Estimated by a model fitted to DFT

Q: What does surrogate r²SCAN+rVV10 give for the orthorhombic Pd3S(110)/cubic CoAl(110) interface?
A: The W_sep is 3.12 J m-2.

Q: What does surrogate r²SCAN+rVV10 give for the D019 Ti3Al(10-10)/MgCu2-type NdPt2(111) interface?
A: The W_sep is 4 J m-2.

Q: What does surrogate r²SCAN+rVV10 give for the orthorhombic FeAl6(111)/rhombohedral Ba3Nb2O8(01-12) interface (remark: this method failed a lab check: work of separation)?
A: The W_sep is 0.98 J m-2.

Task: estimate the surrogate r²SCAN+rVV10 result for the cubic Nb3Sn(100)/orthorhombic Ag2BaSnSe4(001) interface (remark: this method failed a lab check: work of separation).
Answer: W_sep 2.29 J m-2

Q: What does surrogate r²SCAN+rVV10 give for the GdFeO3-type SrRuO3(010)/hexagonal LiPd(10-10) interface?
A: The W_sep is 2.96 J m-2.

Q: What does surrogate r²SCAN+rVV10 give for the hexagonal AlB2(10-11)/tetragonal Cr5B3(101) interface?
A: The W_sep is 4.64 J m-2.

Q: What does surrogate r²SCAN+rVV10 give for the tetragonal Hf3Ge2(111)/tetragonal Ta3B2(100) interface?
A: The W_sep is 3.82 J m-2.

Q: What does surrogate r²SCAN+rVV10 give for Fd-3m HfW2(100) on Cmce Ga(001)?
A: The W_sep is 4.01 J m-2.

Q: What does surrogate r²SCAN+rVV10 give for the B2 PrHg(111)/orthorhombic BaCO3(100) interface (remark: this method failed a lab check: work of separation)?
A: The W_sep is 1.02 J m-2.

Task: estimate the surrogate r²SCAN+rVV10 result for the hexagonal Ti(10-10)/A15 Cr3Si(100) interface.
Answer: W_sep 5.09 J m-2

Q: What does surrogate r²SCAN+rVV10 give for the α-Co2Si(001)/hexagonal Hf(10-11) interface?
A: The W_sep is 4.54 J m-2.

Task: estimate the surrogate r²SCAN+rVV10 result for the cubic ZrN(100)/B2 NdHg(110) interface.
Answer: W_sep 1.75 J m-2

Q: What does surrogate r²SCAN+rVV10 give for P63/mmc Zr(0001) on R-3m Ba3V2O8(0001) (remark: this method failed a lab check: work of separation)?
A: The W_sep is 1.31 J m-2.

Q: What does surrogate r²SCAN+rVV10 give for Fm-3m Ir(100) on Pm-3n V3Ge(110)?
A: The W_sep is 6.88 J m-2.

Task: estimate the surrogate r²SCAN+rVV10 result for the tetragonal W2B(001)/tetragonal ZnGeP2(100) interface (remark: this method failed a lab check: work of separation).
Answer: W_sep 3.38 J m-2

Q: What does surrogate r²SCAN+rVV10 give for the hexagonal TiB2(10-11)/MAX-phase Ti2GaN(0001) interface?
A: The W_sep is 4.76 J m-2.

Task: estimate the surrogate r²SCAN+rVV10 result for the M-LiTa3O8(110)/cubic PbF2(110) interface.
Answer: W_sep 0.22 J m-2

Q: What does surrogate r²SCAN+rVV10 give for the hexagonal GaN(11-20)/orthorhombic Bi2TeO6(010) interface?
A: The W_sep is 2.68 J m-2.

Task: estimate the surrogate r²SCAN+rVV10 result for Fm-3m NaCl(100) on Fm-3m Li2O(111).
Answer: W_sep 0.26 J m-2

Q: What does surrogate r²SCAN+rVV10 give for the hexagonal Zn(0001)/orthorhombic BaB2Se6(001) interface (remark: this method failed a lab check: work of separation)?
A: The W_sep is 0.38 J m-2.

Task: estimate the surrogate r²SCAN+rVV10 result for the hexagonal AuSn(10-11)/hexagonal TiSe(10-10) interface.
Answer: W_sep 0.85 J m-2

Q: What does surrogate r²SCAN+rVV10 give for BaF2(111) (fluorite structure) covered by Al3Sc(111) (remark: this method failed a lab check: a work of adhesion's change between two substrates)?
A: The W_sep is 0.55 J m-2.

Task: estimate the surrogate r²SCAN+rVV10 result for TaSi2(10−11) (C40 structure) covered by CuZn(110) (remark: this method has passed no lab check, and failed one on pairs that react).
Answer: W_sep 2.8 J m-2

Task: estimate the surrogate r²SCAN+rVV10 result for VSi2(11−21) (C40 structure) covered by Pd(111) (remark: this method has passed no lab check, and failed one on pairs that react).
Answer: W_sep 4.37 J m-2